Estimated by a model fitted to DFT

formula & theory & interface separation energy [J/m2] \\
\hline
P4/mmm FePt(001) on Fd-3m YIr2(111) & ML-predicted r2SCAN+rVV10 & 3.85 \\